Machine-learning estimates for possibly hypothetical materials (not simulated directly).

[ML-DFT-r2SCAN] FeB4 on SiGe(110): interface energy = 1.43 J/m²
[ML-DFT-r2SCAN] Mg2ZrZn4 (Immm): estimated band gap = 0.00 eV
[ML-DFT-r2SCAN] Rb2PaF7(20-1) slab (C2/c), from the bulk band edges: ionization energy = 8.77 eV
[ML-r2SCAN+rVV10 with HSE06 band edges] TiSe2–SnSe monolayer interface (remark: this method failed a lab check): electron barrier = 1.54 eV
[ML-DFT-r2SCAN] TaW4Si10 (I4/mmm), (116) surface: work function = 4.56 eV
[ML-r2SCAN+rVV10 with HSE06 band edges] P-3m1 ZrS2(0001) on Fm-3m Li2Se(111): valence offset (film less substrate) = -1.17 eV
[ML-r2SCAN+rVV10] melt-quenched amorphous ZnO–La2O3–SnO2 (85.6 mol% ZnO, 7 mol% La2O3, 7.5 mol% SnO2) (remark: a learned potential made the glass): formation energy = -1.89 eV/atom
[an ML model of the study of adsorption in HSE06 (starting from r2SCAN's structures)] Ga8BiAs7(110) slab (F-43m): adsorption energy of S by HSE06 = -0.05 eV
[ML-DFT-r2SCAN] Sc2Hf5NbN8 (P63/mmc): formation energy = -1.92 eV/atom
[ML-r2SCAN+rVV10 with HSE06 band edges] MgPd(111)/MnO(100) (remark: this method failed a lab check): electron barrier = 1.18 eV
[ML-HSE06 on a learned potential's paths] CaAl2O(BO3)2 (R-3c), Ca migration by the interstitial mechanism, charge: 2, path: the easiest: migration barrier = 1.10 eV
[ML-DFT-r2SCAN] melt-quenched amorphous Al0.55Mg0.45O0.51N0.51 (remark: a learned potential made the glass): static dielectric constant = 10.1
[an ML model of a dielectric-dependent hybrid+SOC] Ba0.5Ca0.5TiO3/SrZr0.75Ge0.25O3 on Ba0.5Ca0.5SnO3(001) (remark: this method failed a lab check): electron barrier from the first layer into the second = 2.16 eV
[ML-DFT-r2SCAN] Ti2AlN/α-Ga2O3(0001) Schottky junction: interface energy = -4.22 J/m²
[ML-r2SCAN+rVV10] Ba2HSAt (C2/m): mean electron effective mass = 0.74 m_e
[ML-r2SCAN on a learned potential's paths] Zn2Ta2O7 (C2/c), Zn vacancy migration, ion charge: 2, path: the easiest: migration barrier = 1.00 eV